Surrogate-model predictions for materials that may not exist (not calculations)

formula	symmetry	method	Im ε_inter at ħω = 1.5 eV
orthorhombic Ti3NiO	Cmcm, No. 63	ML-r²SCAN	29.3
tetragonal Yb3Al24Zn18Cu6Pt4	I4/mmm, No. 139	ML-r²SCAN	30.4
orthorhombic Ca2AuBi	Cmcm, No. 63	ML-r²SCAN+rVV10	14.5
cubic Sc3In4Bi2	F-43m, No. 216	ML-r²SCAN	32.9
monoclinic LaZr3Al11Cu4	C2/m, No. 12	ML-r²SCAN	31.3
orthorhombic Ba6Pd5Au	Immm, No. 71	ML-r²SCAN	13.7
hexagonal Zr3RhAl3Si2	P-62m, No. 189	ML-r²SCAN	25.5
Y5NiRh4	P4/mmm	ML-r²SCAN	13.4
tetragonal Sc4LaO5	I4/mmm, No. 139	ML-r²SCAN+rVV10	5.24
monoclinic La2Cd2Si	C2/c, No. 15	ML-r²SCAN	22.5
orthorhombic SrCaNi10	Pmmm, No. 47	ML-r²SCAN	26.6
Ta2Ni3Zn	P4mm	ML-r²SCAN	22.5